A fitted model's guesses for materials that may not exist (not simulated directly)

calcium hafnate (Pnma), (001) slab; ML-r2SCAN meta-GGA; predicted surface band gap 4.53 eV